Estimated by a model fitted to DFT

- ZrCoBi (110) [F-43m]/CsH (100) [Fm-3m] stack: ML-r2SCAN+rVV10 work of separation 0.72 J m⁻²
- Pb (001) bonded to TiB (210) (FeB type): ML-r2SCAN+rVV10 (remark: this method has passed no lab check, and failed one on pairs that react) work of separation 1.84 J m⁻²
- Ni2Si (100) [Pnma]/Sr3BiN (110) [Pm-3m] stack: ML-r2SCAN+rVV10 (remark: this method failed a lab check: work of separation) work of separation 1.59 J m⁻²
- P-62m Pd2Ge(10-10) on R32 Ni3S2(01-12): ML-r2SCAN+rVV10 work of separation 2.68 J m⁻²
- Pm-3m ScPt3(100) on Pmn21 Te2SO7(010): ML-r2SCAN+rVV10 (remark: this method failed a lab check: work of separation) work of separation 0.69 J m⁻²
- PdGe (011) [Pnma]/NbIr (101) [P4/mmm] stack: ML-r2SCAN+rVV10 work of separation 2.89 J m⁻²
- ZrAl3 (001) [I4/mmm]/ZrS (001) [P4/nmm] stack: ML-r2SCAN+rVV10 work of separation 1 J m⁻²
- P6/mmm TaB2(10-11) on P6222 NbGe2(10-10): ML-r2SCAN+rVV10 work of separation 2.54 J m⁻²
- Sc (0001) bonded to SrO (110) (rock salt type): ML-r2SCAN+rVV10 (remark: this method failed a lab check: a work of adhesion's change between two substrates) work of separation 2.2 J m⁻²
- YSi2 (001) [I41/amd]/YSi (111) [Cmcm] stack: ML-r2SCAN+rVV10 work of separation 2.03 J m⁻²
- ErMg (111) [Pm-3m]/RbTmS2 (10-14) [R-3m] stack: ML-r2SCAN+rVV10 (remark: this method failed a lab check: work of separation) work of separation 1.43 J m⁻²
- SrO (100) [Fm-3m]/Si3Ge (110) [P-4m2] [diamond structure (100)] stack: ML-r2SCAN+rVV10 work of separation 0.92 J m⁻²
- Ir (111) [Fm-3m]/Rh (100) [Fm-3m] stack: ML-r2SCAN+rVV10 work of separation 5.22 J m⁻²
- Zr3AlN (021) [Cmcm]/MgAu (110) [Pm-3m] stack: ML-r2SCAN+rVV10 work of separation 2.66 J m⁻²
- HfMo2 (110) [Fd-3m]/Ag3AsSe3 (11-20) [R3c] stack: ML-r2SCAN+rVV10 (remark: this method failed a lab check: work of separation) work of separation 3.01 J m⁻²
- Cu3Sn (021) [Pmmn]/Ru2Si (001) [Pnma] stack: ML-r2SCAN+rVV10 work of separation 3.09 J m⁻²
- WP2 (010) [Cmc21]/MgGeN2 (100) [Pna21] stack: ML-r2SCAN+rVV10 (remark: this method failed a lab check: work of separation) work of separation 2.36 J m⁻²
- CoSi2 (111) [Fm-3m]/TiSe (10-10) [P63/mmc] stack: ML-r2SCAN+rVV10 work of separation 1.43 J m⁻²
- BaB2Se6 (001) [Cmce]/Rb2Se (110) [Fm-3m] stack: ML-r2SCAN+rVV10 work of separation 0.32 J m⁻²
- Mo (100) [Im-3m]/WS2 (0001) [P63/mmc] stack: ML-r2SCAN+rVV10 (remark: this method failed a lab check: work of separation) work of separation 1.57 J m⁻²
- TiGa3 (001) [I4/mmm]/Fe3O4 (100) [Fd-3m] stack: ML-r2SCAN+rVV10 work of separation 2.29 J m⁻²
- Ni3Si (100) [Pm-3m]/Ba2ZrO4 (001) [I4/mmm] stack: ML-r2SCAN+rVV10 (remark: this method failed a lab check: work of separation) work of separation 1.28 J m⁻²
- Cu3Au (100) [Pm-3m]/ZnGa2O4 (100) [Fd-3m] stack: ML-r2SCAN+rVV10 (remark: this method failed a lab check: work of separation) work of separation 1.94 J m⁻²
- Zr (0001) bonded to Si-terminated La2SiO5 (010) (X1 oxyorthosilicate type): ML-r2SCAN+rVV10 (remark: this method failed a lab check: a work of adhesion's change between two substrates) work of separation 1.61 J m⁻²